Surrogate-model predictions

crystal, theory, work of separation [J/m2]
P6/mmm NbAu2(10-11) on P-3m1 PtSe2(0001), surrogate r2SCAN+rVV10, 1.17